Formula & Space group & Functional & Remark & Predicted onset above band gap [eV] \\
\hline
cubic NaMnBr$_{3}$ & Pm-3m & ML-r2SCAN+U shifted to the HSE06 gap & - & 0.399 \\
monoclinic WRbPF$_{2}$ & P2$_{1}$/m & ML-r2SCAN+rVV10 shifted to the HSE06 gap & - & 0.328 \\
Cs2KAl3F12 & P21/m & ML-r2SCAN shifted to the HSE06 gap & - & 0.255 \\
cubic CsYbCl$_{3}$ & Pm-3m & ML-r2SCAN+rVV10 shifted to the HSE06 gap & - & 0.222 \\
monoclinic CaBi$_{2}$Te$_{4}$ & P2$_{1}$/m & ML-r2SCAN+rVV10 shifted to the HSE06 gap & - & 0.275 \\
CsRbVFeMo4O16 & P-3m1 & ML-r2SCAN+U shifted to the HSE06 gap & - & 0.184 \\
hexagonal Sr$_{3}$SnTe$_{4}$ & P6$_{3}$/mmc & ML-r2SCAN+rVV10 shifted to the HSE06 gap & - & 0.147 \\
rhombohedral Sr$_{2}$SeBr$_{2}$ & R-3m & ML-r2SCAN+rVV10 shifted to the HSE06 gap & - & 0.379 \\
orthorhombic Mg$_{2}$TaAlO$_{6}$ & Pnma & ML-r2SCAN shifted to the HSE06 gap & - & 0.163 \\
orthorhombic Hf$_{3}$CoIr$_{2}$Bi$_{3}$ & Imm2 & ML-r2SCAN shifted to the HSE06 gap & - & 0.168 \\
CuH10C10P2O2I & C2 & ML-r2SCAN+rVV10 shifted to the HSE06 gap & - & 0.141 \\
orthorhombic CsAgMgI$_{4}$ & Imma & ML-r2SCAN shifted to the HSE06 gap & - & 0.171 \\
triclinic SbSe$_{2}$ & P1 & ML-r2SCAN+rVV10 shifted to the HSE06 gap & - & 0.175 \\
MgZn7Te8O32 & C2 & ML-r2SCAN shifted to the HSE06 gap & - & 0.504 \\
rhombohedral Ho$_{6}$MnCr$_{5}$S$_{4}$O$_{12}$ & R-3m & ML-r2SCAN shifted to the HSE06 gap & 4f levels left out & 0.253 \\
orthorhombic AlTl$_{2}$I$_{3}$Cl$_{6}$ & C222$_{1}$ & ML-r2SCAN+rVV10 shifted to the HSE06 gap & - & 0.160 \\